Estimated by a model fitted to DFT

surrogate r2SCAN+rVV10 predicts that Fm-3m Au (110) with a P6_3/m Nb3Se4 (10-10) overlayer has an interface separation energy of 1.5 J/m^2. surrogate r2SCAN+rVV10 predicts that P6_3/mmc Os (0001) with a P3_112 V6C5 (0001) overlayer has an interface separation energy of 5.81 J/m^2. surrogate r2SCAN+rVV10 gives Fm-3m Ni (110) with a R-3m PtCoO2 (01-12) overlayer an interface separation energy of 2.81 J/m^2. surrogate r2SCAN+rVV10 predicts that Mg-terminated MgB2 (0001) with a Ca (111) overlayer (remark: this method has passed no lab check, and failed one on pairs that react) has a work of interfacial separation per unit area of 1.3 J/m^2. surrogate r2SCAN+rVV10 gives P6/mmm TaB2 (0001) with a Pm-3m FeCo (110) overlayer an interface separation energy of 5.35 J/m^2. surrogate r2SCAN+rVV10 gives Pm-3m LaMg (110) with a P6_3/mmc PtSn (10-10) overlayer an interface separation energy of 2.75 J/m^2. surrogate r2SCAN+rVV10 gives Im-3m Fe(110) on Fm-3m PaN(100) an interface separation energy of 3.98 J/m^2. surrogate r2SCAN+rVV10 gives C2/m BaBiO3 (111) with a Pm-3m Sc3InN (110) overlayer (remark: this method failed a lab check: work of separation) an interface separation energy of 4.31 J/m^2. surrogate r2SCAN+rVV10 predicts that F-43m GaSb (100) with an Ima2 Ba2In2O5 (100) overlayer has an interface separation energy of 3.17 J/m^2. surrogate r2SCAN+rVV10 gives R-3m Y2C (10-14) with a Pnnm NiSb2 (010) overlayer an interface separation energy of 2.14 J/m^2. surrogate r2SCAN+rVV10 gives P-3m1 La2O3(01-11) on P63/mmc SrIn2P2(0001) an interface separation energy of 1.26 J/m^2. surrogate r2SCAN+rVV10 gives I4/m Nb5Se4 (100) with a Fd-3m Ti2C (110) overlayer an interface separation energy of 2.4 J/m^2. surrogate r2SCAN+rVV10 gives R-3m KNdS2 (0001) with an I4_1md NbAs (101) overlayer (remark: this method failed a lab check: work of separation) an interface separation energy of 0.49 J/m^2. surrogate r2SCAN+rVV10 gives Fm-3m CoSi2(110) on Fddd Sc2Se3(001) (remark: this method failed a lab check: work of separation) an interface separation energy of 1.23 J/m^2. surrogate r2SCAN+rVV10 gives P63/mmc Ti3Al(0001) on Im-3m Na(100) an interface separation energy of 1.16 J/m^2. surrogate r2SCAN+rVV10 gives I4/mmm TiH2 (101) with an Im-3m Li (110) overlayer an interface separation energy of 1.45 J/m^2.